Surrogate-model predictions

According to ML-HSE06, the Sc(Ga)–Cr(i) pair in GaInO4Zn [#10] (ordered arrangement of the alloy atoms) has an E_bind (positive = bound) for Sc(Ga)^× + Cr(i)^•• ⇌ (Sc(Ga)-Cr(i))^•• of 0.19 eV.
According to ML-HSE06, Ca on Ga's site next to Cu on Ga's site in wurtzite GaN [P63mc] has an E_bind (positive = bound) for neutral defects of 0.66 eV.
According to estimated HSE06, the Y(Mo)–Zn(Mo) pair in 2H-MoS2 [#194] has an E_bind (positive = bound) for Y(Mo)′ + Zn(Mo)^× ⇌ (Y(Mo)-Zn(Mo))′ of 0.84 eV.
According to surrogate HSE06, the Be(In)–O(i) pair in cubic In2O3 has an E_bind (positive = bound) for neutral defects of 1.43 eV.